At the ML-DFT-HSE06 level, BeSc2CO2 (space group P63mc) shows a predicted energy band gap of 1.58 eV.
According to ML-DFT-HSE06, Si4PbC6O7 (space group P-1) has a predicted energy band gap of 3.79 eV.
At the ML-DFT-HSE06 level, lithium barium fluoride (LiBaF3) (space group Pm-3m) shows a predicted energy band gap of 9.15 eV.
At the ML-DFT-HSE06 level, FrAlS2 (space group C2/c) shows a predicted energy band gap of 4.39 eV.
According to ML-DFT-HSE06, Bi23CuAl8O48 (space group P1) has a predicted energy band gap of 1.70 eV.
According to ML-DFT-HSE06, Ca3Cu3Ge2Si (space group P-62m) has a predicted energy band gap of 0.00 eV.
At the ML-DFT-HSE06 level, Sr2Sn3S7 (space group P4222) shows a predicted energy band gap of 1.89 eV.
At the ML-GW (G0W0@r2SCAN) level, La2Ag2O2TeS (space group P4mm) shows a predicted energy band gap of 2.30 eV.
At the ML-DFT-HSE06 level, Ca3Nb2PbSe2O14 (space group P2/c) shows a predicted energy band gap of 4.17 eV.
At the ML-DFT-HSE06 level, ScRhW3O12 (space group R-3) shows a predicted energy band gap of 3.82 eV.
At the ML-DFT-HSE06 level, Sr24NbV15O64 (space group R3m) shows a predicted energy band gap of 5.24 eV.
At the ML-DFT-HSE06 level, Y3VO7 (space group P-1) shows a predicted energy band gap of 3.54 eV.
According to ML-DFT-HSE06, ZnAlGeN3 (space group P61) has a predicted energy band gap of 3.74 eV.
According to ML-DFT-HSE06, BaMn2F6 (space group P-31m) has a predicted energy band gap of 4.57 eV.
At the ML-DFT-HSE06 level, Cs4H2IBr (space group P2/m) shows a predicted energy band gap of 3.98 eV.
According to ML-DFT-HSE06, MgNb2Xe5F22 (space group Fmmm) has a predicted energy band gap of 4.63 eV.